Estimated by a model fitted to DFT

{"formula": "I4/mmm TiH2(101) on P-6m2 InSe(0001)", "xc": "surrogate r2SCAN+rVV10", "remark": "this method failed a lab check: work of separation", "ideal work of separation [J/m²]": 0.28}
{"formula": "RbO(011) with a Nb3B4(101) overlayer", "xc": "surrogate r2SCAN+rVV10", "remark": "this method failed a lab check: work of separation", "ideal work of separation [J/m²]": 1.69}
{"formula": "Sr2Ge(001) with an AlN(11-20) overlayer", "xc": "surrogate r2SCAN+rVV10", "ideal work of separation [J/m²]": 1.01}
{"formula": "OsAs2(010) with a Mo(110) overlayer", "xc": "surrogate r2SCAN+rVV10", "remark": "this method failed a lab check: work of separation", "ideal work of separation [J/m²]": 3.51}